Approximate values from a learned model for real and hypothetical materials (not calculations).

ML-r²SCAN predicts that diamond(110) contacted by tetraberyllium boride has an interfacial energy per unit area (γ$_{int}$) of 3.62 J/m2.
ML-HSE06 + SOC gives Al0.75Ga0.25As/GaP on GaAs0.6875P0.3125(001) (remark: this method failed a lab check) a CBO (GaP − Al$_{0.75}$Ga$_{0.25}$As) of -0.06 eV.